ML-DFT (r2SCAN) gives MnBeV6B4 (manganese beryllium vanadium boride) (P-31m) a speed of sound (longitudinal) of 8.88 km s⁻¹.
ML-DFT (r2SCAN) gives Zr6TiSi2 (zirconium titanium silicide) (P-62m) a speed of sound (longitudinal) of 5.64 km s⁻¹.
ML-DFT (r2SCAN) predicts that CaZrNi2Ge2 (calcium zirconium nickel germanide) (P-3m1) has a speed of sound (longitudinal) of 5.27 km s⁻¹.
ML-r2SCAN+U predicts that BiFe2S4 (bismuth iron sulfide) (C2/m) has a speed of sound (longitudinal) of 3.66 km s⁻¹.
ML-DFT (r2SCAN) gives the Lu-In-Ga compound Lu3In2Ga (P4/mmm) a speed of sound (longitudinal) of 3.38 km s⁻¹.
ML-DFT (r2SCAN) predicts that the Zr-Ni-Zn compound ZrNiZn (Pnma) has a speed of sound (longitudinal) of 4.89 km s⁻¹.
ML-DFT (r2SCAN) predicts that HfMoC2 (hafnium molybdenum carbide) (R3m) has a speed of sound (longitudinal) of 7.20 km s⁻¹.
ML-DFT (r2SCAN) gives the La-Mg-Zn compound La5Mg4Zn4 (P-6m2) a speed of sound (longitudinal) of 3.59 km s⁻¹.
ML-DFT (r2SCAN) gives Zr2NiGa3 (Cm) a speed of sound (longitudinal) of 5.61 km s⁻¹.
ML-DFT (r2SCAN) gives Cu3GeOS3 (Cm) a speed of sound (longitudinal) of 5.09 km s⁻¹.
ML-DFT (r2SCAN) predicts that the Ti-Ag-Zn compound Ti4AgZn5 (P4/mmm) has a speed of sound (longitudinal) of 5.34 km s⁻¹.
ML-DFT (r2SCAN) gives AsLaNi2O (C2/m) a speed of sound (longitudinal) of 4.89 km s⁻¹.
ML-DFT (r2SCAN) predicts that Ge4Lu6O17 (P2/c) has a speed of sound (longitudinal) of 5.14 km s⁻¹.
ML-DFT (r2SCAN) predicts that the Ga-Nb-In compound Ga6NbIn2 (P-62m) has a speed of sound (longitudinal) of 3.82 km s⁻¹.
ML-DFT (r2SCAN) predicts that the La-Ag-Ga compound La3AgGa (Cmcm) has a speed of sound (longitudinal) of 3.18 km s⁻¹.
ML-DFT (r2SCAN) gives Lu9MgGa3Pd7 (P21) a speed of sound (longitudinal) of 3.62 km s⁻¹.
ML-DFT (r2SCAN) gives Pt2Si (platinum silicide) (Cmcm) a speed of sound (longitudinal) of 4.33 km s⁻¹.
ML-DFT (r2SCAN) predicts that the Bi-Sr-Zn compound BiSrZn2 (Pmc2_1) has a speed of sound (longitudinal) of 3.33 km s⁻¹.
ML-DFT (r2SCAN) gives Mn4P11 (manganese phosphide) (P-1) a speed of sound (longitudinal) of 8.16 km s⁻¹.
ML-DFT (r2SCAN) gives Ag2Se4TeTh (Imma) a speed of sound (longitudinal) of 3.44 km s⁻¹.
ML-DFT (r2SCAN) gives SrCa4P8 (strontium calcium phosphide) (C2/m) a speed of sound (longitudinal) of 6.33 km s⁻¹.
ML-DFT (r2SCAN) predicts that the Y-Mg-Co-Ir compound Y4MgCo4Ir5 (R3) has a speed of sound (longitudinal) of 4.31 km s⁻¹.
ML-DFT (r2SCAN) gives NiBiGa2 (Cmcm) a speed of sound (longitudinal) of 3.41 km s⁻¹.
ML-DFT (r2SCAN) predicts that the Zr-Al-Fe compound Zr5Al2Fe3 (P4_2/ncm) has a speed of sound (longitudinal) of 5.28 km s⁻¹.
ML-DFT (r2SCAN) gives DyV5Si2 (dysprosium vanadium silicide) (Im-3m) a speed of sound (longitudinal) of 5.90 km s⁻¹.
ML-r2SCAN+rVV10 predicts that PtC10N2H8Cl2F2 (P-1) has a speed of sound (longitudinal) of 2.90 km s⁻¹.
ML-DFT (r2SCAN) gives La9In12CoIr6Pt3 (Cmc21) a speed of sound (longitudinal) of 3.62 km s⁻¹.
ML-r2SCAN+rVV10 predicts that Ag2SnSe2S (Cmc21) has a speed of sound (longitudinal) of 3.46 km s⁻¹.
ML-r2SCAN+rVV10 predicts that MoSSe2TaTe (P3m1) has a speed of sound (longitudinal) of 3.39 km s⁻¹.
ML-DFT (r2SCAN) gives Sr3IrO6 (strontium iridium oxide) (P2_1/c) a speed of sound (longitudinal) of 5.37 km s⁻¹.
ML-r2SCAN+rVV10 gives Ba2Pt10SiSnV (Cmmm) a speed of sound (longitudinal) of 3.89 km s⁻¹.
ML-DFT (r2SCAN) predicts that ThFe2Pt2 (I4/mmm) has a speed of sound (longitudinal) of 3.93 km s⁻¹.